Machine-learning estimates, not calculations

| formula | symmetry | case | theory | remark | result |
|---|---|---|---|---|---|
| cuprite cuprous oxide | - | potassium replacing copper paired with boron replacing copper | surrogate HSE06 | shallow levels aren't counted | charge-state transition level (+2/+1) referenced to the VBM 0.69 eV |
| bixbyite In2O3 | Ia-3 | Li on In's site next to interstitial Cr | surrogate HSE06 | shallow levels aren't counted | charge-state transition level (+2/+1) referenced to the VBM 0.71 eV |
| β-gallium oxide | - | nearest-neighbor Li_{Ga}–K_{i} pair | estimated HSE06 | shallow levels aren't counted | charge-state transition level (0/-1) referenced to the VBM 1.18 eV |
| HfZrO4 | Pc | Mn on Zr's site next to Re on Hf's site, an ordered alloy | estimated HSE06 | shallow levels aren't counted | charge-state transition level (+4/+3) referenced to the VBM 0.68 eV |
| zinc-blende ZnS | F-43m | nearest-neighbor Sr_{Zn}–Co_{i} pair | ML-HSE06 | shallow levels aren't counted | charge-state transition level (+2/+1) referenced to the VBM 0.67 eV |
| IGZO (InGaZnO4) | P2/m | nearest-neighbor Si_{In}–V_{In} pair, ordered alloy | estimated HSE06 | shallow levels aren't counted | charge-state transition level (+1/-1) referenced to the VBM 1.12 eV |
| h-boron nitride | P6_3/mmc | nearest-neighbor Ag_{B}–Cu_{i} pair | estimated HSE06 | shallow levels aren't counted | charge-state transition level (0/-1) referenced to the VBM 2.35 eV |
| α-quartz silica | P3_221 | nearest-neighbor N_{O}–Cu_{i} pair | ML-predicted HSE06 | shallow levels aren't counted | charge-state transition level (+1/0) referenced to the VBM 3.06 eV |
| wurtzite beryllium oxide | - | nearest-neighbor In_{Be}–Si_{Be} pair | estimated HSE06 | shallow levels aren't counted | charge-state transition level (+3/+1) referenced to the VBM 5.27 eV |
| argutite (germanium dioxide) | - | nearest-neighbor C_{Ge}–Ta_{Ge} pair | surrogate HSE06 | shallow levels aren't counted | charge-state transition level (0/-1) referenced to the VBM 3.68 eV |
| wurtzite gallium nitride | P6_3mc | nearest-neighbor Mn_{Ga}–Cu_{i} pair | surrogate HSE06 | shallow levels aren't counted | charge-state transition level (+3/+2) referenced to the VBM 0.06 eV |
| zinc-blende gallium arsenide | F-43m | nearest-neighbor As_{Ga}–Zr_{Ga} pair | ML-HSE06 | shallow levels aren't counted | charge-state transition level (+3/+2) referenced to the VBM 0.15 eV |
| HfSiO4 | I41/amd | Ta on Hf's site next to interstitial Fe | ML-estimated HSE06 | shallow levels aren't counted | charge-state transition level (-1/-3) referenced to the VBM 6.43 eV |
| diamond-cubic Ge | Fd-3m | Zn on Ge's site next to interstitial O | estimated HSE06 | shallow levels aren't counted | charge-state transition level (0/-1) referenced to the VBM 0.08 eV |
| disilicon dinitride oxide (Si2N2O) | Cmc2_1 | nearest-neighbor O_{N}–Ti_{Si} pair | estimated HSE06 | shallow levels aren't counted | charge-state transition level (-1/-2) referenced to the VBM 6 eV |
| zinc-blende gallium phosphide | - | nearest-neighbor Ca_{Ga}–V_{P} pair | ML-predicted HSE06 | shallow levels aren't counted | charge-state transition level (-1/-2) referenced to the VBM 1.57 eV |